Within ML-r2SCAN+rVV10, bilayer CuCrAs2Te6 (remark: this method failed a lab check) is found to have a work of separation of 0.352 J/m².
Within ML-r2SCAN+rVV10, bilayer LaOI (remark: this method failed a lab check) is found to have a work of separation of 0.257 J/m².